cubic SrSe (100)/monoclinic SrBi2O4 (100)
functional: ML-r²SCAN+rVV10 with HSE06 band edges
Ev(SrSe) - Ev(SrBi2O4): 1.08 eV

rhombohedral Ga2O3 (0001)/rock-salt LiI (111)
functional: ML-r²SCAN+rVV10 with HSE06 band edges
Ev(Ga2O3) - Ev(LiI): -1.93 eV

F-43m AlAs(100) on R-3m SrCN2(01-12)
functional: ML-r²SCAN+rVV10 with HSE06 band edges
Ev(AlAs) - Ev(SrCN2): 2.04 eV

hexagonal WS2 (0001)/cubic Si (100), lattice match 3
functional: ML-r²SCAN+rVV10 with HSE06 band edges
Ev(WS2) - Ev(Si): -0.19 eV

cubic IrP3 (100)/rhombohedral SrCN2 (11-20)
functional: ML-r²SCAN+rVV10 with HSE06 band edges
Ev(IrP3) - Ev(SrCN2): 2.42 eV

orthorhombic NiFe2O4 (100) [spinel (110)]/cubic BaSnO3 (100)
functional: ML-r²SCAN+rVV10 with HSE06 band edges
Ev(NiFe2O4) - Ev(BaSnO3): 1.12 eV

hexagonal MoS2 (0001)/rhombohedral NaHF2 (11-20), lattice match 3
functional: ML-r²SCAN+rVV10 with HSE06 band edges
Ev(MoS2) - Ev(NaHF2): 4.06 eV

P21/m V2O5(001) on R-3m SnSb2Te4(0001)
functional: ML-r²SCAN+rVV10 with HSE06 band edges
Ev(V2O5) - Ev(SnSb2Te4): -2.64 eV

trigonal BaMg2Sb2 (0001)/trigonal SrMg2N2 (0001)
functional: ML-r²SCAN+rVV10 with HSE06 band edges
Ev(BaMg2Sb2) - Ev(SrMg2N2): 0.71 eV

orthorhombic BaCO3 (101)/orthorhombic CaTiO3 (010)
functional: ML-r²SCAN+rVV10 with HSE06 band edges
Ev(BaCO3) - Ev(CaTiO3): -0.39 eV

tetragonal SrWO4 (001)/orthorhombic GeSe (100)
functional: ML-r²SCAN+rVV10 with HSE06 band edges
Ev(SrWO4) - Ev(GeSe): -3.40 eV

P4/nmm PrOCl(001) on F-43m ZnS(110)
functional: ML-r²SCAN+rVV10 with HSE06 band edges
remark: 4f levels left out
Ev(PrOCl) - Ev(ZnS): -1.25 eV

γ-Bi2MoO6 (120)/orthorhombic Te2SO7 (110), lattice match 3
functional: ML-r²SCAN+rVV10 with HSE06 band edges
Ev(Bi2MoO6) - Ev(Te2SO7): 0.19 eV

hexagonal MoS2 (0001)/tetragonal BaTiO3 (110)
functional: ML-r²SCAN+rVV10 with HSE06 band edges
Ev(MoS2) - Ev(BaTiO3): 1.40 eV

trigonal Se (10-10)/triclinic Te3SeO8 (001)
functional: ML-r²SCAN+rVV10 with HSE06 band edges
Ev(Se) - Ev(Te3SeO8): 1.50 eV

orthorhombic FeSe2 (101)/cubic InP (110)
functional: ML-r²SCAN+rVV10 with HSE06 band edges
Ev(FeSe2) - Ev(InP): 0.24 eV

cubic GaN (110)/hexagonal SrIn2P2 (0001), lattice match 2
functional: ML-r²SCAN+rVV10 with HSE06 band edges
Ev(GaN) - Ev(SrIn2P2): -1.85 eV

hexagonal MoS2 (0001)/orthorhombic LaYO3 (001)
functional: ML-r²SCAN+rVV10 with HSE06 band edges
Ev(MoS2) - Ev(LaYO3): 0.39 eV

P-3m1 Pr2O2Se(0001) on I41/a BaAu2O4(110), fit 2
functional: ML-r²SCAN+rVV10 with HSE06 band edges
remark: 4f levels left out
Ev(Pr2O2Se) - Ev(BaAu2O4): 1.20 eV

rhombohedral Sb2Te3 (0001)/rhombohedral TlErS2 (0001)
functional: ML-r²SCAN+rVV10 with HSE06 band edges
remark: 4f levels left out
Ev(Sb2Te3) - Ev(TlErS2): -0.39 eV

trirutile MgTa2O6 (100)/cubic RbI (100)
functional: ML-r²SCAN+rVV10 with HSE06 band edges
Ev(MgTa2O6) - Ev(RbI): -1.56 eV

cubic CaS (100)/monoclinic Ga2O3 (100)
functional: ML-r²SCAN+rVV10 with HSE06 band edges
Ev(CaS) - Ev(Ga2O3): 2.24 eV

cubic Li2S (111)/cubic AlAs (110)
functional: ML-r²SCAN+rVV10 with HSE06 band edges
Ev(Li2S) - Ev(AlAs): -0.96 eV

Ibam SiS2(010) on P-1 Ca2V2O7(001)
functional: ML-r²SCAN+rVV10 with HSE06 band edges
Ev(SiS2) - Ev(Ca2V2O7): 0.83 eV